Values estimated by a neural network (not simulated directly)

## CuMnInO3 [R3m]
ML-r2SCAN+U results
enthalpy of formation: -1.6 eV/atom

## intermetallic WCr3Ir4 [I4/mmm]
ML-DFT (r2SCAN) results
enthalpy of formation: -0.2 eV/atom

## potassium hexachlorohafnate (K2HfCl6) [Fm-3m]
ML-r2SCAN+rVV10 results
enthalpy of formation: -2.3 eV/atom

## La3InGaCu2Ni2 [P-3m1]
ML-DFT (r2SCAN) results
enthalpy of formation: -0.4 eV/atom

## intermetallic ScGaSn [Cmcm]
ML-DFT (r2SCAN) results
enthalpy of formation: -0.5 eV/atom

## C13H18BrNO2 [P21]
ML-r2SCAN+rVV10 results
enthalpy of formation: -0.2 eV/atom

## rubidium lithium zinc selenide RbLiZnSe2 [I-4m2]
ML-DFT (r2SCAN) results
enthalpy of formation: -1.2 eV/atom

## calcium tin nitride Ca5Sn2N6 [C2/m]
ML-DFT (r2SCAN) results
enthalpy of formation: -0.7 eV/atom